Approximate values: calculated results with some random noise added.

For 1L SnS2 on a Sb(0001) electrode, we find the approximate r2SCAN+rVV10 unrelaxed W_sep to be about 0.54 J/m^2.
The approximate r2SCAN+rVV10 with HSE06 band edges prediction for the ΔEc (PbO relative to Sb2Te2Se) of a bilayer with PbO on top of Sb2Te2Se is about 2.48 eV.
This section concerns oxygen-vacancy-assisted migration of oxygen-site sulfur in zirconium dioxide (P21/c, monoclinic, doubly positive), whose E_mig within the (1 0 0) plane in approximate HSE06 hybrid DFT is about 2.71 eV.
The ΔEc (LaOI relative to HfSe3) obtained with approximate r2SCAN+rVV10 with HSE06 band edges for a bilayer with LaOI on top of HfSe3 is 2.21 eV.
Property: binding energy of the complex (energy cost of separating the pair) for Ca_Zr^{0} + Ta_Zr^{1+} ⇌ (Ca_Zr–Ta_Zr)^{1+}; system: the (Ta_Zr–Ca_Zr) defect complex in baddeleyite (zirconium dioxide) (remark: the host may rearrange around Ca_Zr–Ta_Zr(+1); the host may rearrange around Ca_Zr(0)); approximate r2SCAN meta-GGA value: about -0.06 eV.
